Estimates, from a fitted model

Columns: ML-estimated energy of formation [eV/atom]; ML-estimated atomic volume [Å³]
LiZnO -1.6 11.15
Zr₆Si₅ -1.0 17.93
CeFeSi₂ -0.67 17.44
CoSF₄ -2.0 13.58
MgTeO₄ -1.9 10.98
Ti₂Si -0.72 15.60
Au₃WS₃Br₃Cl₆ -0.40 26.4
CsIr₂ 0.20 25.0
SiMn₂ -0.33 11.91
CuAg₆SO₇ -0.68 13.99
HClO₄ -0.26 12.62
GdNb₂SnBr₃O₁₅ -1.5 15.42
LaIr -0.65 23.4
Tl2Te2.9Se0.1 -0.19 33.5
PRe2O9 -1.8 14.68
Co2VIn0.05Ga0.95 -0.28 12.16
Ce5Sb3 -1.1 31.0
Y5Re24 -0.06 16.99
Cs₅NiCl₇ -1.9 35.6
TcNi -0.04 12.61
Cl6KRb2Y -2.5 32.9
Sm₂MgCoSn₂O₉ -2.7 12.30
BaY2CuS5 -2.0 22.8
K₄Na₃Co₂F₁₁ -2.8 14.65